formula; space group; system; method; remark; result
AgCu8Eu3LaY3; P4/mmm; V(Cu)^{×}, Cu-rich limit; ML-r²SCAN; -; defect formation energy 0.4 eV
Cr impurity in Au at T = 550 K; -; -; ML-r²SCAN; -; free energy of segregation to grain boundaries -0.1 eV
MgWO4(010) with an Al(001) overlayer; -; -; ML-r²SCAN+rVV10 with HSE06 band edges; -; electron barrier 0.4 eV
AsGePZn; I212121; Ni(Zn); ML-HSE06; further charges may be stable; transition level above valence band (0/-1) 0.8 eV
Cu3Au(111) (Pm-3m)/RbLaO2(10-14) (R-3m) Schottky contact; -; -; ML-r²SCAN+rVV10 with HSE06 band edges; this method failed a lab check; electron barrier 2.5 eV
Bi2SbSc3; Immm; -; ML-r²SCAN+rVV10, from the Fermi surface; -; mean plasma frequency 2.7 eV
Ag2HgSe4Si; P1; evaluated at temperature T = 300 K; ML-r²SCAN; -; isotopically pure lattice thermal conductivity 0.28 W/(m K)
ZrTi on amorphous HfO2; -; -; ML-r²SCAN; a learned potential made the glass; unrelaxed work of separation 4.0 J/m²
Bi2CoIrSe2; P21; -; ML-r²SCAN+rVV10; -; bulk modulus 119 GPa
Ag2AuZr5; I4/mcm; -; ML-r²SCAN; -; plasma frequency 2.3 eV
rubidium orthoborate (Rb3BO3); Cmcm; -; ML-HSE06; -; estimated band gap 3.9 eV
EuAl2Ga; Pnma; (021) surface; ML-r²SCAN; -; work function 3.5 eV